β-Al0.75In0.5Ga0.75O3–β-(Al0.25Ga0.75)2O3 heterointerface, pseudomorphic on β-Al0.75Ga1.25O3(010) by an ML model of a dielectric-dependent hybrid+SOC (remark: this method failed a lab check) => valence band lineup (β-Al0.75In0.5Ga0.75O3 measured from β-Al0.5Ga1.5O3) 0.04 eV
(1 1 2) monoclinic CuPdP2O7 surface (space group C2/c) by ML-r2SCAN => E_vac − E_VBM 7.01 eV